{"formula": "SrZnBO3F", "sg": "P-6", "case": "N substituting for O (N_{O}), defect formation energy minimized over growth conditions", "xc": "ML-r2SCAN with HSE06 band edges", "remark": "further charges may be stable", "energy of defect formation with the Fermi level at the gap centre [eV]": 2.62}
{"formula": "CdS", "sg": "F-43m", "case": "interstitial Mn", "xc": "an ML model of the study of a defect (r2SCAN, against HSE06's band edges)", "remark": "further charges may be stable", "E_form (mid-gap Fermi level, growth conditions favoring the defect) [eV]": 0.42}
{"formula": "ZnBe2Te3", "sg": "Fdd2", "case": "interstitial Li", "xc": "an ML model of the study of a defect (r2SCAN, against HSE06's band edges)", "remark": "further charges may be stable", "E_form (mid-gap Fermi level, growth conditions favoring the defect) [eV]": 1.36}
{"formula": "Al5BiP4", "sg": "Cc, monoclinic", "case": "Al-on-Bi antisite, in the growth that favours it most", "xc": "ML-r2SCAN+rVV10 with HSE06 band edges", "remark": "further charges may be stable", "energy of defect formation with the Fermi level at the gap centre [eV]": 2.07}
{"formula": "MgHgSeS", "sg": "R3m", "case": "Li on Mg's site", "xc": "an ML model of the study of a defect (r2SCAN+rVV10, against HSE06's band edges)", "remark": "further charges may be stable", "E_form (mid-gap Fermi level, growth conditions favoring the defect) [eV]": 0.08}
{"formula": "Ge2NHCl2", "sg": "Ibam", "case": "Sr on Ge's site", "xc": "an ML model of the study of a defect (r2SCAN, against HSE06's band edges)", "remark": "further charges may be stable", "E_form (mid-gap Fermi level, growth conditions favoring the defect) [eV]": 1.60}
{"formula": "palmierite (potassium lead sulfate)", "case": "Ce dopant on a Pb site, in the growth that favours it most", "xc": "ML-r2SCAN with HSE06 band edges", "remark": "further charges may be stable", "energy of defect formation with the Fermi level at the gap centre [eV]": 0.72}
{"formula": "brownmillerite Al2Ca2O5", "case": "La substituting for Ca (La_{Ca}), defect formation energy minimized over growth conditions", "xc": "ML-r2SCAN with HSE06 band edges", "remark": "further charges may be stable", "energy of defect formation with the Fermi level at the gap centre [eV]": -0.47}
{"formula": "Ir2GaBiS6", "sg": "P21/m", "case": "Sn substituting for Bi (Sn_{Bi}), defect formation energy minimized over growth conditions", "xc": "ML-r2SCAN with HSE06 band edges", "remark": "further charges may be stable", "energy of defect formation with the Fermi level at the gap centre [eV]": 0.05}
{"formula": "AgCd2AlTe4", "sg": "Ibam", "case": "Pr on Cd's site, in the growth that favours it most", "xc": "ML-r2SCAN+rVV10 with HSE06 band edges", "remark": "further charges may be stable", "energy of defect formation with the Fermi level at the gap centre [eV]": 1.60}
{"formula": "Sr2ZnN2", "sg": "I4/mmm", "case": "Ag on Zn's site, in the growth that favours it most", "xc": "ML-r2SCAN with HSE06 band edges", "remark": "further charges may be stable", "energy of defect formation with the Fermi level at the gap centre [eV]": 1.64}
{"formula": "In4CdP4Se", "sg": "R3m", "case": "Ge substituting for P (Ge_{P}), defect formation energy minimized over growth conditions", "xc": "ML-r2SCAN+rVV10 with HSE06 band edges", "remark": "further charges may be stable", "energy of defect formation with the Fermi level at the gap centre [eV]": 0.74}
{"formula": "MgS", "sg": "Fm-3m", "case": "As substituting for Mg (As_{Mg}), defect formation energy minimized over growth conditions", "xc": "ML-r2SCAN with HSE06 band edges", "remark": "further charges may be stable", "energy of defect formation with the Fermi level at the gap centre [eV]": 1.50}
{"formula": "Li10N3At", "sg": "P-6m2", "case": "vacancy on the N sublattice (V_{N}), defect formation energy minimized over growth conditions", "xc": "ML-r2SCAN with HSE06 band edges", "remark": "further charges may be stable", "energy of defect formation with the Fermi level at the gap centre [eV]": 0.51}
{"formula": "Cs3YP2O8", "sg": "P21", "case": "interstitial Zn atom (Zn_{i}), defect formation energy minimized over growth conditions", "xc": "ML-r2SCAN with HSE06 band edges", "remark": "further charges may be stable", "energy of defect formation with the Fermi level at the gap centre [eV]": 1.93}
{"formula": "ZnGeAsP", "sg": "Cc", "case": "C substituting for As (C_{As}), defect formation energy minimized over growth conditions", "xc": "ML-r2SCAN with HSE06 band edges", "remark": "further charges may be stable", "energy of defect formation with the Fermi level at the gap centre [eV]": 1.87}
{"formula": "LaTaO4", "sg": "P21/c", "case": "B on O's site, in the growth that favours it most", "xc": "ML-r2SCAN with HSE06 band edges", "remark": "further charges may be stable", "energy of defect formation with the Fermi level at the gap centre [eV]": 1.18}
{"formula": "In2(CN2)3", "sg": "R-3c", "case": "interstitial Co", "xc": "an ML model of the study of a defect (r2SCAN, against HSE06's band edges)", "remark": "further charges may be stable", "E_form (mid-gap Fermi level, growth conditions favoring the defect) [eV]": 1.57}
{"formula": "Sr2GaSbO6", "sg": "I4/m", "case": "Si on Ga's site, in the growth that favours it most", "xc": "ML-r2SCAN with HSE06 band edges", "remark": "further charges may be stable", "energy of defect formation with the Fermi level at the gap centre [eV]": 0.92}
{"formula": "ReRbCs4O6", "sg": "R3", "case": "interstitial Cs (Cs_{i}), defect formation energy minimized over growth conditions", "xc": "ML-r2SCAN with HSE06 band edges", "remark": "further charges may be stable", "energy of defect formation with the Fermi level at the gap centre [eV]": 0.80}
{"formula": "Cd4Te3S", "sg": "I-42m", "case": "Ca substituting for Te (Ca_{Te})", "xc": "an ML model of the study of a defect (r2SCAN, against HSE06's band edges, with one trapped carrier's self-interaction removed)", "remark": "further charges may be stable", "E_form (mid-gap Fermi level, growth conditions favoring the defect) [eV]": 1.84}
{"formula": "GaAl4P5", "sg": "Imm2", "case": "C on P's site, in the growth that favours it most", "xc": "ML-r2SCAN with HSE06 band edges", "remark": "further charges may be stable", "energy of defect formation with the Fermi level at the gap centre [eV]": 1.15}
{"formula": "CdMgTeSe", "sg": "R3m", "case": "N substituting for Te (N_{Te}), defect formation energy minimized over growth conditions", "xc": "ML-r2SCAN+rVV10 with HSE06 band edges", "remark": "further charges may be stable", "energy of defect formation with the Fermi level at the gap centre [eV]": 1.98}
{"formula": "Cd4SeS3", "sg": "R3m", "case": "Li on Cd's site, in the growth that favours it most", "xc": "ML-r2SCAN+rVV10 with HSE06 band edges", "remark": "further charges may be stable", "energy of defect formation with the Fermi level at the gap centre [eV]": 0.30}
{"formula": "LiBeAs", "sg": "F-43m", "case": "As on Li's site, in the growth that favours it most", "xc": "ML-r2SCAN with HSE06 band edges", "remark": "further charges may be stable", "energy of defect formation with the Fermi level at the gap centre [eV]": 2.81}
{"formula": "SnTiO4", "sg": "I41md", "case": "Cl substituting for O (Cl_{O}), defect formation energy minimized over growth conditions", "xc": "ML-r2SCAN with HSE06 band edges", "remark": "further charges may be stable", "energy of defect formation with the Fermi level at the gap centre [eV]": 1.10}
{"formula": "ZnBe4Se5", "sg": "C2", "case": "Li on Be's site", "xc": "an ML model of the study of a defect (r2SCAN+rVV10, against HSE06's band edges, with one trapped carrier's self-interaction removed)", "remark": "further charges may be stable", "E_form (mid-gap Fermi level, growth conditions favoring the defect) [eV]": -0.27}
{"formula": "Cu2BaGeS4", "sg": "P3121", "case": "F substituting for S (F_{S})", "xc": "an ML model of the study of a defect (r2SCAN, against HSE06's band edges)", "remark": "further charges may be stable", "E_form (mid-gap Fermi level, growth conditions favoring the defect) [eV]": 1.71}
{"formula": "Ca2ZnO3", "sg": "Cmc21", "case": "Ca on Zn's site, in the growth that favours it most", "xc": "ML-r2SCAN with HSE06 band edges", "remark": "further charges may be stable", "energy of defect formation with the Fermi level at the gap centre [eV]": 0.53}
{"formula": "In2SrGeO6", "sg": "Fdd2", "case": "La substituting for Sr (La_{Sr})", "xc": "an ML model of the study of a defect (r2SCAN, against HSE06's band edges, with one trapped carrier's self-interaction removed)", "remark": "further charges may be stable", "E_form (mid-gap Fermi level, growth conditions favoring the defect) [eV]": -1.31}
{"formula": "Mg2(SO4)S", "sg": "I41/amd", "case": "interstitial O", "xc": "an ML model of the study of a defect (r2SCAN, against HSE06's band edges)", "remark": "further charges may be stable", "E_form (mid-gap Fermi level, growth conditions favoring the defect) [eV]": 2.09}
{"formula": "AlGaP2", "sg": "I-42d", "case": "interstitial Ag atom (Ag_{i}), defect formation energy minimized over growth conditions", "xc": "ML-r2SCAN with HSE06 band edges", "remark": "further charges may be stable", "energy of defect formation with the Fermi level at the gap centre [eV]": 2.32}